Surrogate-model predictions

Q: What does estimated r2SCAN+rVV10 give for Y5Ge3(10-10) grown on Ni3P(110)?
A: The separation work is 2.81 J m⁻².

Q: What does estimated r2SCAN+rVV10 give for LiPd(10-11) grown on Ta3B2(110)?
A: The separation work is 3.38 J m⁻².

Task: estimate the estimated r2SCAN+rVV10 result for WO3(001) grown on CsAuCl3(001).
Answer: separation work 0.22 J m⁻²

Q: What does estimated r2SCAN+rVV10 give for Cu(100) grown on KLaO2(10-14) (remark: this method failed a lab check: work of separation)?
A: The separation work is 0.75 J m⁻².

Task: estimate the estimated r2SCAN+rVV10 result for TiC(100) grown on ZnGa2O4(100) (remark: this method failed a lab check: work of separation).
Answer: separation work 1.49 J m⁻²

Q: What does estimated r2SCAN+rVV10 give for TaO2(101) grown on MgGeN2(010) (remark: this method failed a lab check: work of separation)?
A: The separation work is 3.13 J m⁻².

Task: estimate the estimated r2SCAN+rVV10 result for B-ended ZrB2(0001) with a Ce(111) overlayer (remark: this method has passed no lab check, and failed one on pairs that react).
Answer: ideal work of separation (W_sep) 5.74 J m⁻²

Q: What does estimated r2SCAN+rVV10 give for Mo(110) grown on BeSe(100) (remark: this method failed a lab check: work of separation)?
A: The separation work is 1.84 J m⁻².

Q: What does estimated r2SCAN+rVV10 give for Ca2SnO4(010) grown on ZrSiO4(100)?
A: The separation work is 2.4 J m⁻².

Q: What does estimated r2SCAN+rVV10 give for KBr(100) grown on SrSb2O6(10-12)?
A: The separation work is 0.41 J m⁻².

Task: estimate the estimated r2SCAN+rVV10 result for P4/mbm Hf3Si2(110) on R-3 CaMgC2O6(10-14) (remark: this method failed a lab check: work of separation).
Answer: separation work 1.19 J m⁻²

Task: estimate the estimated r2SCAN+rVV10 result for SnS2(0001) grown on LiC(101).
Answer: separation work 0.37 J m⁻²

Q: What does estimated r2SCAN+rVV10 give for P4/mmm NbRu(101) on R-3m CdCl2(0001) (remark: this method failed a lab check: work of separation)?
A: The separation work is 0.96 J m⁻².

Q: What does estimated r2SCAN+rVV10 give for TaTe4(110) grown on TbMg(110)?
A: The separation work is 1.73 J m⁻².

Task: estimate the estimated r2SCAN+rVV10 result for BeO(10-10) grown on Ba3TiS5(001).
Answer: separation work 0.56 J m⁻²

Q: What does estimated r2SCAN+rVV10 give for Nb2GaC(0001) grown on trigonal GeO2(10-10) (remark: this method failed a lab check: work of separation)?
A: The separation work is 3.84 J m⁻².

Task: estimate the estimated r2SCAN+rVV10 result for InS(010) grown on AgScSe2(0001).
Answer: separation work 0.77 J m⁻²

Q: What does estimated r2SCAN+rVV10 give for PdCu3(100) grown on Ti(10-10)?
A: The separation work is 4.22 J m⁻².

Task: estimate the estimated r2SCAN+rVV10 result for Fm-3m Pd(100) on I4/mcm Ir3Si(101).
Answer: separation work 4.24 J m⁻²

Q: What does estimated r2SCAN+rVV10 give for CsAu(110) grown on SrIn2P2(0001)?
A: The separation work is 1.03 J m⁻².

Task: estimate the estimated r2SCAN+rVV10 result for P63/mmc Ta3AlC2(0001) on P42/mnm RuO2(101).
Answer: separation work 5.08 J m⁻²

Q: What does estimated r2SCAN+rVV10 give for HfN(100) grown on ScGe(111)?
A: The separation work is 2.03 J m⁻².

Task: estimate the estimated r2SCAN+rVV10 result for NbSi2(10-10) grown on AlB2(10-11).
Answer: separation work 2.71 J m⁻²

Q: What does estimated r2SCAN+rVV10 give for MgO(100) grown on Sb2TeSe2(0001)?
A: The separation work is 0.32 J m⁻².